Properties predicted by machine learning for materials that may not exist (not first-principles results).

cubic CaNiGe3 in Pm-3n, No. 223 by ML-r2SCAN → max. atomic-sphere spin moment ms 0.26 Bohr magnetons
SrGeRuO5 in C2/c by ML-r2SCAN → max. atomic-sphere spin moment ms 0.94 Bohr magnetons
rhombohedral Tl2In2Cu3Ag3S4 in R-3m, No. 166 by ML-r2SCAN → max. atomic-sphere spin moment ms 0.37 Bohr magnetons
cubic MoMn22C6 in Fm-3m, No. 225 by ML-r2SCAN → max. atomic-sphere spin moment ms 3.13 Bohr magnetons
orthorhombic LaCoSi2 in Cmcm, No. 63 by ML-r2SCAN → max. atomic-sphere spin moment ms 0.62 Bohr magnetons
orthorhombic CaFe2Ge2B in Pmmm, No. 47 by ML-r2SCAN → max. atomic-sphere spin moment ms 2.07 Bohr magnetons
hexagonal LaScOsRuO7 in P-6m2, No. 187 by ML-r2SCAN → max. atomic-sphere spin moment ms 1.02 Bohr magnetons
La3Co2Ga9 in Immm by ML-r2SCAN → max. atomic-sphere spin moment ms 1.46 Bohr magnetons
triclinic Sr3Cr2W3O12 in P-1, No. 2 by ML-r²SCAN+U → max. atomic-sphere spin moment ms 2.60 Bohr magnetons
Fr2FeVS4 in Fddd by ML-r²SCAN+rVV10 → max. atomic-sphere spin moment ms 3.09 Bohr magnetons
cubic TiRh4Ir in Fm-3m, No. 225 by ML-r2SCAN → max. atomic-sphere spin moment ms 0.34 Bohr magnetons
MgCo4SbAs3Ru3 in P-62m by ML-r2SCAN → max. atomic-sphere spin moment ms 1.14 Bohr magnetons